ML estimates for materials that may not exist (not first-principles results):

crystal; symmetry; method; result
NaGaSi₃SnO₁₀; Cm, No. 8; ML-r2SCAN + spin-orbit coupling; valence spin splitting 0.05 meV
NiDy₂O₄; Cmce, No. 64; ML-HSE06; volume 12.1 Å³/atom
Mg₄ZnS₅; R3m, No. 160; ML-r²SCAN; mean phonon frequency 242 cm-1
Ca2ZnPt7Ge3; I-4m2; ML-r²SCAN; width of hyperbolic range 0.000 eV